- SrZrMnO5 (P212121): ML-DFT (r2SCAN) F_vib including zero-point energy at 200 K 57 meV atom⁻¹
- La2YCuS5 (Cmc21): ML-r²SCAN+rVV10 elastic tensor component C66 47 GPa